Values estimated by a neural network for possibly hypothetical materials (not first-principles results).

[ML-r²SCAN] GaBa4SbS8 in Cmmm, #65, absolute temperature 300 K: lattice contribution to thermal conductivity in the isotopically pure limit = 1.28 W/m-K
[an ML model of a learned potential] non-crystalline Si0.66Ta0.34O1.346N0.55: density = 4.36 g cm⁻³
[ML-r²SCAN] Ag2BaMg(PO4)2 in P-3m1: average electron effective mass = 0.49 m_e
[ML-r²SCAN] strontium iridium oxide (SrIrO3) in C2/c, #15, Sr and Ir on each other's sites, charge: 0: swap energy ΔE_swap for two nearby atoms = 3.99 eV
[ML-r2SCAN with hybrid band edges] amorphous Tm0.7Sr0.3O1.35 on InAs (remark: a learned potential made the glass; this method failed a lab check; 4f levels left out): conduction band offset (CBO, the insulator relative to the semiconductor) = 3.06 eV
[ML-r²SCAN] intermetallic MgIn(0 1 0) surface in Cmcm, #63: vacuum work function = 3.91 eV
[ML-r²SCAN] intermetallic RaSn2 in P-3m1, #164: bulk modulus B = 34.1 GPa
[ML-r²SCAN] Hf5SiB2 in I4/mcm, #140, neutral B monovacancy (V_B), μ_B at the B-rich limit: energy of formation = 2.70 eV
[ML-r²SCAN] magnesium hexafluorogermanate (MgGeF6) in Fm-3m, #225, (1 0 0)-oriented surface: valence band maximum below the vacuum level = 10.27 eV
[ML-r²SCAN] largely disordered Lu on an a-Al2O3 substrate, with 2 interfacial O atoms per nm² (remark: a learned potential made the glass; this method failed a lab check): effective work function = 3.29 eV
[ML-r²SCAN] intermetallic Cu2Pt3(1 0 5) surface in I4/mmm, #139: r²SCAN ΔE_ads(O) = 0.93 eV
[ML-r2SCAN with HSE06 band edges] KMgF3 in Pm-3m, Lu on Mg's site (remark: further charges may be stable): donor level (+/0) above E_v = 8.35 eV
[ML-HSE06 with spin–orbit coupling] interface of GaAs with InAs0.875Sb0.125 on InP(001) (remark: this method failed a lab check): conduction band offset (second layer relative to the first layer) = -0.37 eV
[ML-r²SCAN] sodium samarium manganese oxide (NaSmMnO4) in Pbcm, #57 (remark: 4f levels left out): predicted bandgap = 1.32 eV
[ML-r2SCAN+rVV10 with HSE06 band edges] P2_1/c ZrO2 (110) with a P-42_1c Pd4Se (100) overlayer (remark: this method failed a lab check): n-type SBH = 2.31 eV
[ML-r2SCANh] Y5AlSi6O21 in C2: static dielectric constant ε_0 = 9.1